Estimates for ideal, clean interfaces

[ML-r2SCAN+rVV10] F-43m AlAs(100) on P3121 Te(10-10): ideal work of separation = 1.04 J/m²
[ML-r2SCAN+rVV10] Mo (110)–CuAl2-type Ta₂B (101) interface (remark: this method has passed no lab check, and failed one on pairs that react): ideal work of separation = 4.92 J/m²
[ML-r2SCAN+rVV10] Pm-3m TlBr (110) grown on Pnma NaMgF₃ (010): ideal work of separation = 0.35 J/m²
[ML-r2SCAN+rVV10] I4/mmm Hf3Te2(001) on F-43m ThNiSn(110) (remark: this method failed a lab check: work of separation): ideal work of separation = 0.85 J/m²